Neural-network predictions for materials that may not exist (not first-principles results):

ML-r2SCAN run on titanium lanthanum oxide glass (La/(Ti+La) = 0.43) (remark: a learned potential made the glass) finished: zero-frequency dielectric constant = 25.6
ML-r2SCAN with hybrid band edges run on 4H-SiC with a Si₀.₇La₀.₃O₁.₅₉N₀.₁₈ overlayer (remark: a learned potential made the glass; this method failed a lab check) finished: conduction-band offset (Si₀.₇La₀.₃O₁.₅₉N₀.₁₈ minus 4H-SiC) = 2.17 eV
ML-r2SCAN+rVV10 run on ML SnSe₂ in contact with Tl(10-10) finished: unrelaxed W_sep = 0.69 J m-2
ML-r2SCAN run on sodium thiosulfate (Na₂S₂O₃) (R3m, no. 160) finished: estimated band-gap energy = 3.97 eV